Surrogate-model predictions for known or invented materials (not simulated directly):

crystal, space group, case, theory, result
ZrTiAuN (111), "Cmcm, no. 63", -, ML-RPBE, hydrogen adsorption energy calculated with the RPBE functional -0.64 eV
Ag2BeSiS4 (001), "I-42m, no. 121", -, an ML model of the study of adsorption in HSE06+D4 (starting from r2SCAN's structures), energy of adsorption of nitrogen from D4-corrected HSE06 2.17 eV
HfMoC2 (10-14), "R-3m, no. 166", -, ML-RPBE, hydrogen adsorption energy calculated with the RPBE functional -0.13 eV
BiNbO3 (001), "P2_1, no. 4", -, ML-r²SCAN, adsorption energy E_ads of S at the r2SCAN level -0.74 eV
Mg4Pt7Si6 (112), "Im-3m, no. 229", -, ML-RPBE, nitrogen adsorption energy calculated with the RPBE functional -0.08 eV
IrPt (110), "Pm-3m, no. 221", -, an ML model of the study of adsorption in HSE06 (starting from r2SCAN's structures), ΔE_H* (HSE06) -0.67 eV
TaWCr, Imma, (110) surface, an ML model of the study of adsorption in HSE06+D4 (starting from r2SCAN's structures), energy of adsorption of CO from the D4-corrected HSE06 hybrid functional -3.28 eV
Cu2CdSiSe4 (010), "Pmn2_1, no. 31", -, ML-r²SCAN, r2SCAN E_ad(H2O) -0.52 eV
V2Ni3O8 (100), "C2/m, no. 12", -, an ML model of the study of adsorption in HSE06 (starting from r2SCAN's structures), CO adsorption energy (HSE06) -0.36 eV
Li7Sc10BiSe2O19 (001), "P2_1, no. 4", -, an ML model of the study of adsorption in HSE06+D4 (starting from r2SCAN+rVV10's structures), energy of adsorption of sulfur from D4-corrected HSE06 -0.02 eV
CaZn2AsN (001), "P-1, no. 2", -, an ML model of the study of adsorption in HSE06+D4 (starting from r2SCAN+rVV10's structures), energy of adsorption of sulfur from D4-corrected HSE06 -0.60 eV
Ga2SiS (110), "I4mm, no. 107", -, ML-RPBE, sulfur adsorption energy calculated with the RPBE functional -0.40 eV
InAl4Sb5 (100), "I-4, no. 82", -, "ML-BEEF-vdW, on RPBE's structures", energy of adsorption E_ad of hydrogen at the BEEF-vdW level 0.54 eV
Ti2Ga (11-20), "P6_3/mmc, no. 194", -, ML-r²SCAN, adsorption energy E_ads of S at the r2SCAN level -3.65 eV
Y3Zn2Al (01-11), "P-3m1, no. 164", -, ML-r²SCAN, adsorption energy E_ads of H at the r2SCAN level -0.88 eV
CaFe2Ge2 (001), "I4/mmm, no. 139", -, ML-RPBE, sulfur adsorption energy calculated with the RPBE functional -1.80 eV
NbMoSi3 (010), "Cmcm, no. 63", -, ML-RPBE, oxygen adsorption energy calculated with the RPBE functional -0.34 eV
GdCo2C2 (001), "I4/mmm, no. 139", -, an ML model of the study of adsorption in HSE06 (starting from r2SCAN's structures), OH adsorption energy (HSE06) -1.99 eV
TiRh3 (11-22), "P6_3/mmc, no. 194", -, ML-RPBE, hydrogen adsorption energy calculated with the RPBE functional -0.60 eV
La3NiPd (40-1), "C2/m, no. 12", -, ML-RPBE, adsorption energy of OH calculated with the RPBE functional -2.12 eV
Zn3RuO5 (013), "Pmm2, no. 25", -, ML-RPBE, nitrogen adsorption energy calculated with the RPBE functional 1.24 eV
FeBi, Pnma, (011) surface, ML-r²SCAN, adsorption energy E_ads of O at the r2SCAN level 0.32 eV
Sc5Mn4Si10 (110), "P4/mbm, no. 127", -, an ML model of the study of adsorption in HSE06+D4 (starting from r2SCAN's structures), energy of adsorption of hydrogen from D4-corrected HSE06 -0.97 eV
SrRu3O9, P6/mmm, (0001) surface, ML-r²SCAN, r2SCAN E_ad(CO) -0.90 eV